| formula | space group | theory | plasma frequency [eV] |
|---|---|---|---|
| Zr2SiS | P6_3/mmc | ML-DFT-r2SCAN | 3.18 |